Crystal & Symmetry & System & Method & Remark & Result \\
\hline
Au2Ir4Ge3As & P-4m2 & - & ML-r2SCAN meta-GGA & - & R(450 nm) 47.4 % \\
FrIn2S3 & Cmcm & - & ML-r²SCAN+rVV10 & - & cell volume per atom 30.4 Å^3/atom \\
La3Pd & P2 & - & ML-r2SCAN meta-GGA & - & elastic constant C$_{13}$ 26 GPa \\
triclinic TlAl$_4$LiNaKBr$_{16}$ & P-1 & - & ML-r²SCAN + SOC & - & magnitude of the conduction-band spin splitting 0.0 meV \\
trigonal TaZrSi$_3$S & P-3m1 & - & ML-r2SCAN meta-GGA & probably metallic, and in good metals electrons carry most of the heat & κ$_{ph}$,min 0.97 W/mK \\
tetragonal AuRhPd$_4$ & P4/mmm & - & ML-r2SCAN meta-GGA & - & transverse wave speed c$_T$ 2.13 km/s \\
hexagonal Cr$_2$CaSi$_3$ & P6/mmm & - & ML-r2SCAN meta-GGA & - & modulus of elasticity 193 GPa \\
triclinic C$_{22}$H$_{20}$Na$_2$F$_6$N$_4$O$_6$S$_2$ & P-1 & - & ML-r²SCAN+rVV10 & - & speed of longitudinal sound waves 3.62 km/s \\
orthorhombic Ce$_3$ScY$_2$N$_6$ & Pmmm & - & ML-r2SCAN meta-GGA & - & elastic constant C$_{11}$ 283 GPa \\
trigonal Ir$_3$Ni$_2$In$_3$V & P-31m & - & ML-r2SCAN meta-GGA & - & product of resistivity and mean free path 18.1 ×10⁻¹⁶ Ω m² \\
Ba(110) on La-ended La2SiO5(010) (X1 oxyorthosilicate structure) & - & - & ML-r²SCAN+rVV10 & - & equilibrium interfacial distance d$_0$ 2.06 Å \\
monoclinic Pt$_4$SrBa$_8$ & C2/m & - & ML-r2SCAN meta-GGA & - & ε″ (interband, 0.5 eV) 38.3 \\
monoclinic Sc$_8$Y$_5$CaAs$_8$S$_8$ & C2/m & - & ML-r²SCAN+rVV10 & - & smallest principal plasma frequency 2.27 eV \\
Zn2Ga2O5 & Ima2 & - & ML-r²SCAN, of the electrons alone, at long wavelengths & - & Δn 0.022 \\
MgTl2O4 & Imma & - & ML-r²SCAN shifted to the HSE06 gap & - & V-number 10.8 \\
Mn2YO6 & P-31m & - & ML-r²SCAN+U & - & product of resistivity and electron mean free path along the least favourable axis 44.1 ×10⁻¹⁶ Ω m² \\
InSSbO6 & P3m1 & - & ML-PBEsol+U & - & max. polar LO freq. 1111 cm-1 \\
triclinic InPt$_{15}$Mg$_4$ & P-1 & - & ML-r2SCAN meta-GGA & - & minimum unscreened ħω_p over polarizations 3.65 eV \\
tetragonal InAu$_4$Ir$_3$ & P4/mmm & - & ML-r2SCAN meta-GGA & - & R(450 nm) 55.7 % \\
tetragonal W$_2$InLaO$_8$ & I-4 & - & ML-r²SCAN shifted to the HSE06 gap & - & index of refraction for c-polarized light (589 nm) 2.17 \\
GaVO4 & C2/c & at 300 K & ML-r2SCAN meta-GGA & - & C$_V$ per unit volume 2.44 MJ/(m³ K) \\
monoclinic Bi$_6$Cu$_2$Cr$_4$Mg$_3$Ca$_3$ & Pm & - & ML-r2SCAN meta-GGA & - & net spin moment 0.009 Bohr magnetons per atom \\
orthorhombic Be$_2$B$_2$O$_5$ & Pna2$_1$ & - & ML-r2SCAN meta-GGA & - & highest phonon frequency ω$_{max}$ 1342 cm-1 \\
PaH3 & Pm-3n & - & ML-r2SCAN meta-GGA & - & volume-normalised absorption cross-section of a small spherical particle in water over 700–1350 nm 9.8 μm²/μm³ \\